Machine-learning estimates, not calculations

Q: What does ML-predicted HSE06 give for Cd on Ga's site next to K on Ga's site in zinc-blende GaAs (F-43m)?
A: The binding energy E_b for Cd_Ga′ + K_Ga′ -> (Cd_Ga–K_Ga)′′ (energy cost of separating the pair) is -0.14 eV.

Task: estimate the ML-estimated HSE06 result for the Si–C complex (Si_Ce–C_Ce) in cubic cerium dioxide.
Answer: binding energy E_b for C_Ce^{•••} + Si_Ce^{•} -> (C_Ce–Si_Ce)^{••••} (energy cost of separating the pair) 0.83 eV

Task: estimate the ML-predicted HSE06 result for the Fe–vacancy complex (Fe_i–V_O) in anatase (titania) (remark: shallow levels aren't counted).
Answer: E(2+/1+) - E_VBM 3.61 eV

Q: What does ML-r2SCAN give for vanadium migration by the interstitial mechanism in InP (F-43m) (zinc-blende, charge +2)?
A: The migration barrier is 1.4 eV.

Q: What does ML-predicted HSE06 give for the Cl–As complex (Cl_O–As_O) in bixbyite yttria?
A: The binding energy E_b for neutral defects (energy cost of separating the pair) is 2.95 eV.

Task: estimate the surrogate r2SCAN result for the N–vacancy pair moving on the C sublattice in silicon carbide (No. 216) (3C, triply positive).
Answer: migration barrier 4.76 eV

Q: What does ML-HSE06 give for the W–Na complex (W_Hf–Na_Hf) in monoclinic hafnia?
A: The binding energy E_b for Na_Hf′ + W_Hf^{••} -> (Na_Hf–W_Hf)^{•} (energy cost of separating the pair) is 0.75 eV.

Q: What does ML-estimated HSE06 give for Be on Al's site next to Fe on Al's site in wurtzite AlN (P63mc)?
A: The binding energy E_b for neutral defects (energy cost of separating the pair) is 0.29 eV.